Pd3NiTe8 in C2/m, No. 12, V_Te^0, Te-rich by ML-r2SCAN → formation energy 1.18 eV
Mg2Pt5Y in Pbam, neutral Mg vacancy, Mg-rich by ML-r2SCAN → formation energy 3.23 eV
MnIrTeSe6 in P-31c, neutral Te vacancy, Te-rich by ML-r2SCAN → formation energy 1.52 eV
IrSr2C in Immm, No. 71, V_Sr^0, Sr-rich by ML-r2SCAN → formation energy 2.29 eV
Hf2Sc6KN9 in P-3m1, No. 164, V_N^0, N-rich by ML-r2SCAN → formation energy 3.12 eV
Tl3SbS3 in R3m, No. 160, V_S^0, S-rich by ML-r2SCAN → formation energy 1.82 eV
Sc3LiRu2 in P4/mmm, neutral Ru vacancy, Ru-rich by ML-r2SCAN → formation energy 1.46 eV
half-Heusler BiAuCa, V_Au^0, Au-rich by ML-r2SCAN+rVV10 → formation energy 0.61 eV
Ga4V3Hf5GePO28 in Pmma, No. 51, Vac_O^0, O-rich by ML-r2SCAN → formation energy 2.69 eV
WTaRbO6 in Ima2, No. 46, V_O^0, O-rich by ML-r2SCAN → formation energy 5.24 eV
Ga2AgAsS2 in I-4m2, No. 119, V_Ag^0, Ag-rich by ML-r2SCAN+rVV10 → formation energy 0.53 eV
La4Sb3N2 in C2/m, neutral N vacancy, N-rich by ML-r2SCAN → formation energy 1.15 eV
PtNi2O4 in Pnma, No. 62, V_Pt^0, Pt-rich by ML-r2SCAN+U → formation energy 4.13 eV
TaUC2 in R-3m, No. 166, V_C^0, C-rich by ML-LDA → formation energy 1.98 eV
RbSbTe2 in P-1, No. 2, V_Rb^0, Rb-rich by ML-r2SCAN+rVV10 → formation energy 3.24 eV
CrCu3Li4O8 in R-3m, No. 166, V_Cr^0, Cr-rich by ML-r2SCAN → formation energy 8.84 eV
Na2Tl5Ag3Be2Hg2S14 in C222, neutral Tl vacancy, Tl-rich by ML-r2SCAN → formation energy 2.25 eV
Fe5Na6Cs4Se10 in Ibam, No. 72, V_Na^0, Na-rich by ML-r2SCAN+rVV10 → formation energy 1.54 eV
VAlO4 in Cmmm, No. 65, Vac_O^0, O-rich by ML-r2SCAN → formation energy 2.62 eV
AgAu3Zn6 in P21/m, neutral Zn vacancy, Zn-rich by ML-r2SCAN → formation energy 0.19 eV
Ta8Sb5 in P-4m2, No. 115, V_Sb^0, Sb-rich by ML-r2SCAN → formation energy 2.88 eV
Zr3Rh in Cmcm, neutral Rh vacancy, Rh-rich by ML-r2SCAN → formation energy 2.93 eV
Hf4AlC2Te in P-6m2, neutral C vacancy, C-rich by ML-r2SCAN → formation energy 3.40 eV
RuLa4 in Pbcm, No. 57, V_Ru^0, Ru-rich by ML-r2SCAN → formation energy 1.50 eV
TiScLi2N3 in P2_1/m, No. 11, V_N^0, N-rich by ML-r2SCAN → formation energy 3.56 eV
Bi2Cu4Ba4Te9 in Pbam, No. 55, V_Ba^0, Ba-rich by ML-r2SCAN+rVV10 → formation energy 4.92 eV
Cu5Si2O8 in Pm-3m, neutral Cu vacancy, Cu-rich by ML-r2SCAN → formation energy 0.49 eV
TiPd3In2 in Cmmm, neutral Ti vacancy, Ti-rich by ML-r2SCAN → formation energy 1.47 eV
Lu3Sb5O12 in I-43m, neutral O vacancy, O-rich by ML-r2SCAN → formation energy 3.94 eV
C20H20F6O4AsS12 in P-1, No. 2, V_H^0, H-rich by ML-r2SCAN+rVV10 → formation energy 1.39 eV
Sr3GeC4 in Pm-3m, No. 221, V_C^0, C-rich by ML-r2SCAN → formation energy 0.50 eV
Lu7Si8Ir7PdRh in R-3m, neutral Lu vacancy, Lu-rich by ML-r2SCAN → formation energy 3.81 eV